Surrogate-model predictions (not first-principles results).

Task: estimate the ML-r2SCAN result for an amorphous SiO2/HfO2 gate stack with 50% Ca–50% La oxide dipole layer (remark: a learned potential made the glass; this method failed a lab check; the HfO2 is largely crystalline).
Answer: threshold shift -0.79 V

Q: What does ML-r2SCAN give for an amorphous SiO2/HfO2 gate stack with 50% Lu–50% Yb oxide dipole layer (remark: a learned potential made the glass; this method failed a lab check; the HfO2 is largely crystalline)?
A: The threshold shift is -0.26 V.

Q: What does ML-r2SCAN give for an amorphous SiO2/HfO2 gate stack with 75% Ge–25% Nb oxide dipole layer (remark: a learned potential made the glass; this method failed a lab check; the HfO2 is largely crystalline)?
A: The threshold shift is -0.10 V.

Q: What does ML-r2SCAN give for an amorphous SiO2/HfO2 gate stack with 75% Ac–25% Te oxide dipole layer (remark: a learned potential made the glass; this method failed a lab check; the HfO2 is largely crystalline)?
A: The threshold shift is -0.65 V.

Q: What does ML-r2SCAN give for an amorphous SiO2/HfO2 gate stack with 75% V–25% B oxide dipole layer (remark: a learned potential made the glass; this method failed a lab check; the HfO2 is largely crystalline)?
A: The threshold shift is -0.21 V.

Task: estimate the ML-r2SCAN result for an amorphous SiO2/HfO2 gate stack with 50% P–50% Mg oxide dipole layer (remark: a learned potential made the glass; this method failed a lab check; the HfO2 is largely crystalline).
Answer: threshold shift -0.33 V

Task: estimate the ML-r2SCAN result for amorphous SiO2/HfO2 with an oxide layer of 75% Eu and 25% Pr (remark: a learned potential made the glass; this method failed a lab check; the HfO2 is largely crystalline).
Answer: threshold shift -0.46 V

Q: What does ML-r2SCAN give for an amorphous SiO2/HfO2 gate stack with 75% Ba–25% Ti oxide dipole layer (remark: a learned potential made the glass; this method failed a lab check; the HfO2 is largely crystalline)?
A: The threshold shift is -1.12 V.